Estimates for ideal, clean interfaces

Within ML-r²SCAN+rVV10, YZn(100) [Pm-3m] on a Ni3Ge(100) [Pm-3m] substrate is found to have an interfacial work of separation of 4.48 J m⁻².
Within ML-r²SCAN+rVV10, thorium(111) [Fm-3m] on a molybdenum phosphide (0001) [P-6m2] substrate is found to have an interfacial work of separation of 3.79 J m⁻².
tin(110) [I41/amd] on a thorium oxytelluride (001) [P4/nmm] substrate was studied in ML-r²SCAN+rVV10 (remark: this method failed a lab check: work of separation), where its interfacial work of separation equals 0.54 J m⁻².
VNi3(101) [I4/mmm] on a lanthanum fluoride selenide (10-10) [P63/mmc] substrate was studied in ML-r²SCAN+rVV10 (remark: this method failed a lab check: work of separation), where its interfacial work of separation equals 0.86 J m⁻².
Within ML-r²SCAN+rVV10, HoRh(111) [Pm-3m] on a calcium carbonate (0001) [R-3c] substrate (remark: this method failed a lab check: work of separation) is found to have an interfacial work of separation of 1.39 J m⁻².
Within ML-r²SCAN+rVV10, lanthanum(111) [Fm-3m] on a silicon carbide (111)B [F-43m] substrate (remark: this method failed a lab check: work of separation) is found to have an interfacial work of separation of 3.71 J m⁻².
Within ML-r²SCAN+rVV10, germanium telluride (111) [Fm-3m] on a strontium oxide (100) [Fm-3m] substrate is found to have an interfacial work of separation of 0.67 J m⁻².
Within ML-r²SCAN+rVV10, lanthanum(0001) [P63/mmc] on a TiIr3(110) [Pm-3m] substrate is found to have an interfacial work of separation of 4.4 J m⁻².
trivanadium silicide (111) [Pm-3n] on a RbDyO2(0001) [R-3m] substrate was studied in ML-r²SCAN+rVV10 (remark: this method failed a lab check: work of separation), where its interfacial work of separation equals 0.45 J m⁻².
titanium disilicide (001) [Fddd] on a Pt2Te3(0001) [R-3m] substrate was studied in ML-r²SCAN+rVV10, where its interfacial work of separation equals 0.98 J m⁻².
NiMnSb(100) [F-43m] on a Gd3BiO3(100) [C2/m] substrate was studied in ML-r²SCAN+rVV10 (remark: this method failed a lab check: work of separation), where its interfacial work of separation equals 1.77 J m⁻².
Within ML-r²SCAN+rVV10, Ir4Si5(001) [P21/m] on a silver tetrafluoroaurate (100) [I4/mcm] substrate (remark: this method failed a lab check: work of separation) is found to have an interfacial work of separation of 3.82 J m⁻².